Machine-learning estimates, not calculations

## In (101) on Si-terminated W5Si3 (110) (W5Si3 type)
surrogate r²SCAN+rVV10 results
remark: this method has passed no lab check, and failed one on pairs that react
interface separation energy: 1.46 J/m²

## Fm-3m Cu (111)/P4_2/ncm AuBr (001) stack
surrogate r²SCAN+rVV10 results
remark: this method failed a lab check: work of separation
work of separation per unit area: 0.46 J/m²

## Pnnm Zr2Se (100)/Fd-3m ZrMo2 (110) stack
surrogate r²SCAN+rVV10 results
work of separation per unit area: 2.79 J/m²

## Imm2 Cu2GeTe3 (010)/I-42d ZnGeAs2 (101) stack
surrogate r²SCAN+rVV10 results
remark: this method failed a lab check: work of separation
work of separation per unit area: 0.69 J/m²